Machine-learning estimates, not calculations

{"formula": "monoclinic HfO2", "case": "nearest-neighbor pair of a Ta_Hf substitution and Sc on the Hf site", "xc": "surrogate HSE06", "remark": "shallow levels aren't counted", "-1/-2 level, VBM-referenced [eV]": 5.39}